Rough figures, taken from calculations and perturbed at random.

Density functional theory with approximate DFT-HSE06 puts the band offset shift (Al0.25Ga0.75N − GaN) for tellurium occupying the nitrogen site at the boundary between the Al0.25Ga0.75N layer and the underlying GaN(0001) (2.85×10¹⁴/cm²) at about 0.09 eV.
The approximate DFT-r2SCAN functional places the band line-up shift (GaAs minus Ge) for the GaAs/Ge(110) heterojunction with Pb replacing an interfacial Ge atom (1.46×10¹⁴/cm²) at 0.05 eV.
The predicted band offset shift (In0.5Ga0.5P − GaAs) for H as an interstitial at the interface of In0.5Ga0.5P on GaAs(001) (1.56×10¹⁴ per cm²), using approximate DFT-HSE06, is about 0.0 eV.
Going by approximate DFT-r2SCAN, the shift of ΔEv and ΔEc (Si − Si0.75Ge0.25) for substitutional C on Ge or Si sites at the Si/Si0.75Ge0.25(001) heterointerface (1.66×10¹⁴/cm²) (remark: the alloy is an ordered stand-in) should be about 0.00 eV.
